All results below come from a machine-learned surrogate that estimates what the named method would give; none is a calculation or measurement. Some random noise has been added.

Result for the Rh(111)/tetragonal zirconia-structured HfO$_2$(001) interface with boron at 11.8 atoms per nm² (remark: this method failed a lab check: a work of adhesion's change between two substrates), ML-predicted r2SCAN+rVV10 level, film-substrate work of separation (including relaxation, with the impurity remaining on the surface where it is more stable): 2.00 J/m2.
In the ML-predicted DFT-r2SCAN description of an extra boron atom between lattice sites at the interface between Ir (fcc) and Si(110) (remark: an idealized interface), the bulk-to-interface transfer energy (dopant energy at the best interface site minus that in the semiconductor) is -1.4 eV.
As for a vacancy of O next to interstitial Li in HfO2 (Pca21), the Eb (positive means attraction) for neutral pair from neutral constituents with ML-predicted DFT-HSE06 comes out at 1.5 eV.
For the defect in diamond cubic Si (Fd-3m) made by adding the Ni_i defect to the As4V cluster (remark: all defects neutral), the binding energy of the added interstitial at the ML-predicted DFT-HSE06 level of theory is 2.18 eV.
Q: What is the ML-predicted DFT-HSE06 complex binding energy for neutral pair from neutral constituents (> 0 is attractive) for Cu on Zn's site next to interstitial C in zinc-blende ZnS (F-43m)? A: 1.9 eV.
For Al(111) on ε-TaN-structured TaN(11$\bar{2}$0) with 1/3 ML of chlorine where the two meet (remark: not checked against measurements), we find the ML-predicted DFT-r2SCAN relaxed separation work (lower of the values for leaving the impurity on the film or on the substrate) to be about 0.5 J/m2.
Applied to an interface between a-Ti$_{0.8}$B$_{0.2}$O$_{1.63}$N$_{0.18}$ and SiGe(100) containing interstitial titanium (remark: an idealized interface; a learned potential made the glass), ML-predicted DFT-r2SCAN gives the solute segregation energy (energy with the dopant at its preferred interface site less that with it in the semiconductor) as -3.00 eV.
ML-predicted DFT-HSE06 pair binding energy (positive = bound) for neutral defects for a substitutional vanadium atom neighboring Hf in an interstitial position in diamond-cubic Ge (No. 227): 1.9 eV.
ML-predicted DFT-HSE06 puts the total binding energy for a cluster of two Zn and two Be substituted next to a vacancy in germanium (remark: all defects neutral) at 3.1 eV.
The binding energy of the complex (energy cost of separating the pair) for neutral defects for a pair made of substitutional barium and interstitial niobium (Ba_Ge–Nb_i) in α-Ge, according to ML-predicted DFT-HSE06, is 2.8 eV.
Within the ML-predicted DFT-r2SCAN approximation, the work of separation (relaxed, with the impurity staying on whichever surface gives the lower energy) for NbO(110) covered first with nitrogen impurities at 4.0e14 cm⁻² and then with Nb(110) (remark: not checked against measurements) takes the value about 3.1 J/m2.
We report the ML-predicted r2SCAN+rVV10 work of separation after relaxation for Ti$_2$N(101) coated with TiAl(101), with fluorine at a coverage of 0.44 ML at the boundary (remark: this method has passed no lab check, and failed one on pairs that react) as 1.1 J/m2.
System: gallium on a host lattice site at the interface of Si(111) with an overlayer of YRh (remark: an idealized interface); functional: ML-predicted DFT-r2SCAN; interface segregation energy (referenced to the dopant inside the semiconductor, negative if the best interface site attracts it): about -1.0 eV.
